Estimates, from a fitted model

# ML-estimated volume per atom [Å³/atom]
K3ZnCl5: 28.1
Ni3Mo2WO11: 10.76
Cl4GaHg2Sb: 29.0
zinc beryllium fluoride (Zn0.8Be0.2F2): 11.26
C6FeLiN6Na2: 15.28
SrGaSbO5: 13.30
LiNd2RuO6: 11.88
Ti-Ga compound TiGa6: 16.95
praseodymium iron nitride (Pr6Fe13N): 17.41
copper iron tungsten oxide (Cu2FeWO6): 11.60
Pd0.97Sn0.03AsO3F: 14.34
CuHgOS: 17.94
AlAs0.5P0.5: 21.5
C2NO17P4Si2: 13.37
barium yttrium copper fluoride (BaYCuF): 26.4
Cl8F4Ge5: 24.4